Estimated by a model fitted to DFT

surrogate HSE06 gives the 1NN complex of P at a site normally held by Si with the Ga-on-N substitution in β-Si3N4 (remark: shallow levels aren't counted) a E(+2/+1) − E_VBM of 1.13 eV.